Estimates, from a fitted model

ML-estimated band-gap energy [electron volts]:
Cu16SnGe3S15 | 1.66
MgC | 1.83
LiMgB6 | 1.85
GdCo2BiO6 | 1.42
AlZnBSe4 | 3.28
Sr3Sn0.77Bi2.23Se8 | 0.72
P2/c Na0.75Li0.25FeW2O8 | 2.25
CsHg0.1Ge0.9Br3 | 2.37
Ba4TiAs3N | 0.87
Pca21 RbTaSe6 | 1.52
BaAg2Se2 | 1.63
B3Pb10F3O13 | 3.30
K3Ag9P4S16 | 2.70
Pr3WO6Cl2.97Br0.03 | 3.50
ZrAl2CdN4 | 3.37
PbLaS4 | 1.70
Nb2S5 | 0.94
Sb11(CdF15)2 | 4.68
LiNb0.24Ta0.76O3 | 4.13
BiOsSe | 0.29
MgTe2S4 | 1.69
NaAlS2 | 4.34
Li0.7Cu1.3ZnSnS4 | 1.74
Li1.2Na0.8CO3 | 6.79
Eu2NiMo2S6O | 0.98
PbLaO2Br | 3.50
K2GeHgSe4 | 2.27
I41/amd Ti0.939P0.0534V0.0356O1.972 | 3.17
Rb2PbBr3Cl3 | 2.35
LiP(Mn2O5)2 | 1.99
I4/mmm Sr3Ti2Se5F4 | 0.94
RbSr2GaSi2O8 | 5.99